Estimates for ideal, clean interfaces

| Compound | Functional | Remark | Result |
|---|---|---|---|
| CuAu(101) on BaF2(111) (fluorite structure) | estimated r2SCAN+rVV10 | this method failed a lab check: a work of adhesion's change between two substrates | work of interfacial separation per unit area 0.47 J/m² |
| Sr(001)/TaC(110) interface | estimated r2SCAN+rVV10 | this method has passed no lab check, and failed one on pairs that react | work of interfacial separation per unit area 2.68 J/m² |
| cubic ScAl3(110)/tetragonal Cr5B3(001) | estimated r2SCAN+rVV10 | - | interface separation energy 4.13 J/m² |
| Pm-3m ScPt3(100) on P-6m2 WC(10-10) | estimated r2SCAN+rVV10 | - | interface separation energy 5 J/m² |
| P4/nmm BaHfN2(001) on P42/mnm GeO2(100) | estimated r2SCAN+rVV10 | - | interface separation energy 0.87 J/m² |
| orthorhombic NiSi(001)/fcc Th(100) | estimated r2SCAN+rVV10 | - | interface separation energy 3.22 J/m² |
| perovskite Ti3AlC(110)/perovskite YCrO3(100) | estimated r2SCAN+rVV10 | this method failed a lab check: work of separation | interface separation energy 3.29 J/m² |
| rhombohedral PtTe(0001)/fcc Pd(111) | estimated r2SCAN+rVV10 | - | interface separation energy 2.18 J/m² |
| Fm-3m GeTe(111) on R-3m TlBiS2(0001) | estimated r2SCAN+rVV10 | - | interface separation energy 0.51 J/m² |
| P21/m NbSe3(001) on Fm-3m Pt(100) | estimated r2SCAN+rVV10 | - | interface separation energy 2.08 J/m² |
| CoAl(110)/rutile-type SiO2(100) interface | estimated r2SCAN+rVV10 | this method failed a lab check: a work of adhesion's change between two substrates | work of interfacial separation per unit area 0.44 J/m² |
| P-3m1 CaCd2As2(10-11) on Cmc21 Rb2Se3(110) | estimated r2SCAN+rVV10 | - | interface separation energy 0.39 J/m² |
| I41md NbAs(101) on C2/m Ni3Sn4(001) | estimated r2SCAN+rVV10 | - | interface separation energy 2.19 J/m² |
| trigonal V6C5(0001)/NaTl-type LiGa(111) | estimated r2SCAN+rVV10 | - | interface separation energy 2.27 J/m² |
| tetragonal Pd4Se(110)/tetragonal W2B(001) | estimated r2SCAN+rVV10 | - | interface separation energy 5.08 J/m² |
| P-4m2 CdZnTe2(112) [zincblende (110)] on F-43m BP(100) | estimated r2SCAN+rVV10 | - | interface separation energy 1.27 J/m² |
| cubic YPt3(111)/hexagonal Re(0001) | estimated r2SCAN+rVV10 | - | interface separation energy 3.93 J/m² |
| tetragonal BaZrN2(001)/trigonal Li2CeP2(0001) | estimated r2SCAN+rVV10 | - | interface separation energy 0.93 J/m² |
| hexagonal Hf5Si3(10-10)/B2 HoMg(110) | estimated r2SCAN+rVV10 | - | interface separation energy 2.94 J/m² |
| 1T-PtTe2(0001)/triclinic Bi4O7(010) | estimated r2SCAN+rVV10 | this method failed a lab check: work of separation | interface separation energy 0.28 J/m² |
| oP10-CrB4(101)/fcc Au(111) | estimated r2SCAN+rVV10 | - | interface separation energy 2.46 J/m² |
| orthorhombic Nb2B3(010)/hexagonal Re(0001) | estimated r2SCAN+rVV10 | - | interface separation energy 4.8 J/m² |
| C15 YRh2(110)/monoclinic Zn3Mo2O9(001) | estimated r2SCAN+rVV10 | this method failed a lab check: work of separation | interface separation energy 2.26 J/m² |
| cubic CaS(100)/cubic MgSe(100) | estimated r2SCAN+rVV10 | - | interface separation energy 1.07 J/m² |